Estimated by a model fitted to DFT

## SiGe [F-43m], interstitial Cr diffusion, ordered zinc-blende, charge 0
surrogate r2SCAN results
migration enthalpy: 0.78 eV

## α-Al2O3, Mn interstitial carrying total charge +4
surrogate r2SCAN results
migration barrier: 3.64 eV